Estimates for ideal, clean interfaces

{"formula": "BaSnO₃(110)/Sc₂Te₃(001) stack", "xc": "ML-r2SCAN+rVV10", "work of separation [J m⁻²]": 1.4}